Surrogate-model predictions

surrogate HSE06 gives Cl on the C site paired with interstitial Co in 4H-SiC (remark: shallow levels aren't counted) a 0/-1 level relative to the VBM of 2.97 eV. ML-HSE06 gives the B_Si-C_N pair in β-Si3N4 a binding energy (positive if they attract) (B_Si(0) + C_N(+1) + h⁺ → B_Si–C_N(+2)) of 1.6 eV. estimated HSE06 gives a boron atom occupying an indium site beside boron substituting for gallium in CuAu-I ordered InGaAs2 in P-4m2 (an ordered alloy) a fixed-charge binding energy (q = 0) of -0.22 eV. ML-r2SCAN predicts that As in interstitial configuration carrying total charge +3 in monoclinic ZrO2 has an activation energy for migration of 3.06 eV. surrogate HSE06 gives yttrium at a hafnium site next to a Fe_i interstitial in monoclinic HfO2 a neutral-state association energy of 3.6 eV. ML-predicted HSE06 predicts that Y at a Zr site paired with a missing Zr atom in Hf0.5Zr0.5O2 in hafnia's polar orthorhombic form, with Hf and Zr in alternate (001) planes has a binding energy (attraction positive) for Y_Zr(-1) + v_Zr(-4) → Y_Zr–v_Zr(-5) of -0.43 eV. estimated HSE06 gives the nearest-neighbour configuration of W on the Y sublattice and the Y vacancy in cubic Y2O3 in Ia-3 (remark: shallow levels aren't counted) a E(-1/-2) − E_VBM of 3.85 eV. ML-HSE06 predicts that a nearest-neighbor pair of silicon substituting for sulfur and carbon in place of one sulfur atom in 2H-MoS2 in P63/mmc (remark: shallow levels aren't counted) has a -1/-2 ionization level above the VBM of 1.3 eV. estimated HSE06 gives a nearest-neighbor pair of S in place of one N atom and Ge on the B site in BN in F-43m a binding energy of the complex formed via Ge_B(+1) + S_N(+1) → Ge_B–S_N(+2) of -1.54 eV. ML-predicted HSE06 predicts that the Zr_Ga-Cu_i pair in beta-Ga2O3 has a binding energy (positive if they attract) (between neutral defects) of 0.92 eV. surrogate HSE06 predicts that Zr substituting for Ti beside In at a Ti site in anatase TiO2 (remark: shallow levels aren't counted) has a position of the 0/-1 level above the VBM of 0.81 eV. ML-predicted HSE06 gives the O interstitial with an extra Cu atom between lattice sites as its nearest neighbour in bixbyite In2O3 (remark: shallow levels aren't counted) a transition level above valence band (+2/+1) of 1.31 eV. surrogate HSE06 gives the Co_i defect immediately neighbouring Fe at an interstitial site in C-type Sc2O3 (remark: shallow levels aren't counted) a +5/+4 thermodynamic level (from VBM) of 1.1 eV. ML-estimated r2SCAN gives substitutional S on the Te sublattice diffusing with a Te vacancy in charge state 0 in CdTe in F-43m (zinc-blende) a long-range migration barrier of 1.57 eV. ML-predicted HSE06 gives a nearest-neighbor pair of a N atom at an interstitial site and a missing Sr atom in tetragonal SrTiO3 (remark: shallow levels aren't counted) a -2/-3 level relative to the VBM of 2.55 eV. surrogate HSE06 predicts that the nearest-neighbour configuration of the Pt_Si substitutional defect and an extra Cr atom between lattice sites in silicon has a fixed-charge binding energy for Pt_Si(-1) + Cr_i(+1) → Pt_Si–Cr_i(0) of 1.33 eV. ML-estimated r2SCAN gives As_O–V_O pair with charge -1 in SnO2 in P42/mnm (rutile) a diffusion barrier of 3.13 eV. ML-estimated HSE06 gives the I_N-W_Ga complex in wurtzite GaN in P63mc (remark: shallow levels aren't counted) a transition level above valence band (+2/+1) of 2.73 eV. estimated HSE06 gives a complex of a Ga_Al substitution and a Lu_Al substitution in 2H-AlN (remark: shallow levels aren't counted) a transition level above valence band (+1/0) of 0.05 eV. ML-predicted HSE06 predicts that a nearest-neighbor pair of substitutional Ti on the Al sublattice and a Cl_O substitution in rhombohedral LaAlO3 has a fixed-charge binding energy for Cl_O(+1) + Ti_Al(0) + e⁻ → Cl_O–Ti_Al(0) of 0.19 eV. estimated HSE06 predicts that the Sc_Al-Sr_Al complex in theta-Al2O3 has a fixed-charge binding energy for Sc_Al(0) + Sr_Al(-1) → Sc_Al–Sr_Al(-1) of 0.07 eV. ML-estimated HSE06 predicts that the Ca_Si-C_i complex in alpha-quartz SiO2 has a binding energy for Ca_Si(0) + C_i(+1) → Ca_Si–C_i(+1) of 4.33 eV. estimated HSE06 predicts that the nearest-neighbour configuration of one P atom in place of a host O atom and the Lu_Mg substitutional defect in rock-salt MgO has a pair binding energy for a Fermi level at mid-gap of 0.73 eV. ML-HSE06 predicts that a nearest-neighbor pair of Se on the F site and substitutional Lu on the Ca sublattice in fluorite CaF2 has a binding energy with the Fermi level at mid-gap of 1.08 eV. ML-estimated r2SCAN predicts that the -1 state of As substituting O and migrating via a O vacancy in La2O3 (hexagonal) has a migration barrier of 2.84 eV. surrogate HSE06 gives N on S's site next to Se on S's site in bulk 2H-WS2 (remark: shallow levels aren't counted) a 0/-1 ionization level above the VBM of 0.16 eV. ML-estimated HSE06 predicts that a Be atom occupying an In site next to Sc at a Zn site in crystalline InGaZnO4, with Ga and Zn ordered in rows has an energy gain upon Be_In(-1) + Sc_Zn(+1) → Be_In–Sc_Zn(0) of 0.52 eV. surrogate HSE06 gives the Ru interstitial [+4] in ZnSe in F-43m (zinc-blende) a long-range migration barrier of 1.54 eV. surrogate r2SCAN gives the +3 state of the interstitial Pd atom in zinc-blende ZnS a long-range migration barrier of 0.88 eV. ML-predicted HSE06 gives B on the Si sublattice and a single P atom replacing Ge side by side in zinc-blende SiGe in F-43m (an ordered alloy) a binding energy of the pair in charge state 0 of 0.3 eV. ML-predicted HSE06 predicts that S at a site normally held by Te and Fe on the Zn sublattice side by side in zinc-blende ZnTe has an energy released by the reaction Fe_Zn(0) + S_Te(0) → Fe_Zn–S_Te(0) of 0.22 eV. ML-predicted HSE06 predicts that Sc on the Ga sublattice immediately neighbouring an empty Ga lattice site in zinc-blende GaP has a binding energy when E_F lies at mid-gap of 0.17 eV.